A fitted model's guesses for materials that may not exist (not first-principles results):

ML-r²SCAN+U and HSE06 gives Ca16Sn15WO48 (space group R3) an electronic dielectric constant of 3.77.
ML-DFT-HSE06 gives RaBa2SrCe4As8 (space group C2/m) an electronic dielectric constant of 12.5.
ML-DFT-HSE06 predicts that Gd2Mn2O7 (space group I222) has an electronic dielectric constant of 5.91.
ML-r²SCAN+U and HSE06 predicts that Mn3Fe4V6O24 (space group P-1) has an electronic dielectric constant of 4.57.
ML-DFT-r2SCAN gives Cu2Mg11S12 (space group P-3m1) an electronic dielectric permittivity εel (r2SCAN meta-GGA) of 5.29.
ML-DFT-HSE06 gives Cd5In6Ga4Se5S15 (space group Imm2) an electronic dielectric constant of 5.87.
ML-DFT-r2SCAN gives Hg2GeSe4 (space group I-42m) an electronic dielectric permittivity εel (r2SCAN meta-GGA) of 8.5.
ML-DFT-HSE06 predicts that Ca4In(SH)S5 (space group P3m1) has an electronic dielectric constant of 4.60.
ML-DFT-HSE06 gives CsVOF3 (space group Pbam) an electronic dielectric constant of 2.43.
ML-DFT-r2SCAN predicts that Hg2ZnTe3 (space group Imm2) has an electronic dielectric permittivity εel (r2SCAN meta-GGA) of 12.0.
ML-r²SCAN+U and HSE06 predicts that Ni16SnSi7O32 (space group P-43m) has an electronic dielectric constant of 3.77.
ML-DFT-r2SCAN gives Zn3(BO3)2 (space group C2/c) an electronic dielectric constant of 3.02.